Surrogate-model predictions

## HfIr₃ (111)/Mg₂Sn (110) stack
ML-r2SCAN+rVV10 results
remark: this method failed a lab check: work of separation
work of separation: 2.76 J/m²

## Bi (0001) in contact with CuAl2-type Ta₂Si (112)
ML-r2SCAN+rVV10 results
remark: this method has passed no lab check, and failed one on pairs that react
work of separation: 1.34 J/m²

## Ni₃C (101̄4)/rhombohedral BaTiO₃ (112̄0) stack
ML-r2SCAN+rVV10 results
remark: this method failed a lab check: work of separation
work of separation: 1.46 J/m²

## Ti₃SiC₂ (0001)/RbTbSe₂ (0001) stack
ML-r2SCAN+rVV10 results
remark: this method failed a lab check: work of separation
work of separation: 0.57 J/m²

## Ti₆Ge₅ (010)/CoB (210) stack
ML-r2SCAN+rVV10 results
work of separation: 2.96 J/m²

## TiSi₂ (001) (Cmcm)/Ni₂Si (101) stack
ML-r2SCAN+rVV10 results
work of separation: 3.49 J/m²

## LaPb₃ (100)/Ca₃PN (100) stack
ML-r2SCAN+rVV10 results
remark: this method failed a lab check: work of separation
work of separation: 1.24 J/m²

## Nb₃Pt (100)/Hf (0001) stack
ML-r2SCAN+rVV10 results
work of separation: 4.49 J/m²